A fitted model's guesses for known or invented materials (not simulated directly):

Calculations on rhombohedral Nb4NiSb2Ir3Ru2 in R3 with ML-r2SCAN meta-GGA yield a zero-point energy correction of 30.3 meV atom⁻¹.
Calculations on Rb2U2O7 in C2/m (at 300 K) with ML-r2SCAN meta-GGA yield a percent of heat-carrying phonon scattering due to four-phonon processes of 22.5.
With ML-r2SCAN meta-GGA, we obtain for HgFeAsO in I4mm a transport spin polarization Pt of 21 %.
With ML-r2SCAN meta-GGA, we obtain for the (110) face of triclinic Mg3Y6O2N2H2Se6 in P-1 an offset of occupied surface levels above the VB edge of 0.208 eV.
With ML-r2SCAN meta-GGA, we obtain for Zn4V2O9 in P21 an ionic dielectric constant ε_ion of 8.1.
Calculations on triclinic SnPtSr2O6 in P-1 with ML-r2SCAN with spin–orbit coupling yield a k-linear spin-splitting coefficient of the valence band of 0.0000 eV Å.
With ML-r2SCAN meta-GGA, we obtain for trigonal IrZnBiO6 in P-31c a highest spin moment in any atom-centred sphere of 0.82 Bohr magnetons.
With ML-r2SCAN+rVV10, we obtain for Ti3ZrS8 in R-3m (at 300 K) a median relaxation time τ of the heat carriers of 16.5 ps.
Calculations on Mg2CoRu3Si4 in P-4m2 with ML-r2SCAN meta-GGA yield a Fermi-level density of states of 0.406 per eV per atom.
Calculations on HfV2O7 in P63mc with ML-r2SCAN meta-GGA yield a F_vib(200 K) of 57.2 meV atom⁻¹.
With ML-r2SCAN meta-GGA, we obtain for YNd3Se4 in Cmmm a transverse sound velocity of 2.32 km s⁻¹.
Calculations on tetragonal Al2Pt9Hf in P4/mmm with ML-r2SCAN meta-GGA yield a Debye temperature TD of 313 K.
With ML-r2SCAN+rVV10 shifted to the HSE06 gap, we obtain for monoclinic HfGeRh2Se11 in C2/c a refractive-index anisotropy at 589 nm of 0.82.
Calculations on orthorhombic Ir10Mn3Ta2Hf4Ba in Pbam with ML-r2SCAN meta-GGA yield an absorption cross section per unit volume of a small sphere in water from 700 to 1350 nm of 4.14 μm²/μm³.
With ML-r2SCAN meta-GGA, we obtain for hexagonal Cu2Ni3Ag in P6/mmm a negative ratio of transverse to axial strain of 0.321.
Calculations on Sc2RuF2 in P4/mbm with ML-r2SCAN meta-GGA yield a maximum plasma energy ħω_p of 3.79 eV.